* film of CoAl on AlN (0001): ML-DFT (r2SCAN) interface energy per unit area 2.24 J/m^2
* VIr on Ge(111): ML-DFT (r2SCAN) interface energy per unit area 0.90 J/m^2